Output of a DFT surrogate for possibly hypothetical materials:

Sc3Ga2P4Au2 (Pnma, orthorhombic) | ML-r²SCAN | reflectance (dip in reflectance) 45 %
NbVRuZn (I-4m2) | ML-r²SCAN | reflectance (dip in reflectance) 55 %
NbCaGe3 (P6_3/mmc, hexagonal) | ML-r²SCAN | reflectance (dip in reflectance) 47 %
AlZrCu2 (P4/mmm) | ML-r²SCAN | reflectance (dip in reflectance) 40 %
Zn3PtY2 (R-3m, rhombohedral) | ML-r²SCAN | reflectance (dip in reflectance) 35 %
Au3SnNi3Ti5Ce3 (Pmm2, orthorhombic) | ML-r²SCAN | reflectance (dip in reflectance) 48 %
ZnAgLaY (F-43m, cubic) | ML-r²SCAN | reflectance (dip in reflectance) 45 %
AlRh5Sc6 (Immm, orthorhombic) | ML-r²SCAN | reflectance (dip in reflectance) 32 %
LaNi4As3 (P4/mmm) | ML-r²SCAN | reflectance (dip in reflectance) 34 %
Cu2ScSi2 (Pmma, orthorhombic) | ML-r²SCAN | reflectance (dip in reflectance) 49 %
ScNi2Al2 (I4/mmm) | ML-r²SCAN | reflectance (dip in reflectance) 45 %
Nb2CoTi6 (Fm-3m, cubic) | ML-r²SCAN | reflectance (dip in reflectance) 52 %
GeBi10B6Pt (Cmc2_1, orthorhombic) | ML-r2SCAN+rVV10 | reflectance (dip in reflectance) 50 %
AuAgAlMg (F-43m, cubic) | ML-r²SCAN | reflectance (dip in reflectance) 61 %
Ga2Cu2In (C2/m, monoclinic) | ML-r²SCAN | reflectance (dip in reflectance) 68 %
Al2InFeMg (Pmmm, orthorhombic) | ML-r²SCAN | reflectance (dip in reflectance) 51 %
Pd5Mo3InErY6 (Cmmm, orthorhombic) | ML-r²SCAN | reflectance (dip in reflectance) 47 %
Nb6Zr6Si10Sb5 (P-62m, hexagonal) | ML-r²SCAN | reflectance (dip in reflectance) 47 %
WMo5 (P6_3/mmc, hexagonal) | ML-r²SCAN | reflectance (dip in reflectance) 55 %
NiCo4Sc5 (C2/m, monoclinic) | ML-r²SCAN | reflectance (dip in reflectance) 45 %
Sn2La2Sr2O (I4/mmm, tetragonal) | ML-r²SCAN | reflectance (dip in reflectance) 35 %
Pd2LaBaSb2 (P-3m1, trigonal) | ML-r2SCAN+rVV10 | reflectance (dip in reflectance) 30 %
Sr6Mg3Cu4Au5 (C2/m) | ML-r²SCAN | reflectance (dip in reflectance) 55 %
Ir4Mo3Zn4TiHf4 (R3c, rhombohedral) | ML-r²SCAN | reflectance (dip in reflectance) 50 %
Au4ZrSr (Immm, orthorhombic) | ML-r²SCAN | reflectance (dip in reflectance) 42 %
Al5La4Sr (P4/mmm, tetragonal) | ML-r²SCAN | reflectance (dip in reflectance) 59 %
CuNi3Ca2Sb4 (P-4m2, tetragonal) | ML-r²SCAN | reflectance (dip in reflectance) 32 %
Sn3PtSr2 (Cm, monoclinic) | ML-r²SCAN | reflectance (dip in reflectance) 51 %
TiAlSn2 (I-42d) | ML-r2SCAN+rVV10 | reflectance (dip in reflectance) 51 %
BaHf2Pd4Ge (P4/mmm, tetragonal) | ML-r²SCAN | reflectance (dip in reflectance) 36 %
Mn2ZrSi9 (P4/mmm, tetragonal) | ML-r²SCAN | reflectance (dip in reflectance) 50 %
Mg2Sr13Si19 (Cmmm, orthorhombic) | ML-r²SCAN | reflectance (dip in reflectance) 34 %